Machine-learning estimates for possibly hypothetical materials (not calculations)

Formula, Space group, Theory, Remark, Result
Ba0.5Sr0.5Sn0.25Ge0.75O3/La0.5Bi0.5Al0.25Sc0.75O3 on PrScO3(001), -, an ML model of a dielectric-dependent hybrid + SOC, this method failed a lab check, valence band step from La0.5Bi0.5Al0.25Sc0.75O3 to Ba0.5Sr0.5Sn0.25Ge0.75O3 -0.83 eV
Ir3Zn, I4/mmm, ML-r2SCAN, -, intraband plasma frequency 4.28 eV